Estimates for ideal, clean interfaces

{"formula": "P212121 BeO2H2(011) on R-3m RbNdS2(10-14)", "xc": "ML-r2SCAN+rVV10", "W_sep [J m-2]": 0.62}
{"formula": "NbIr3 (100) [Pm-3m] covered by Ni (100) [Fm-3m]", "xc": "ML-r2SCAN+rVV10", "W_sep [J m-2]": 5.35}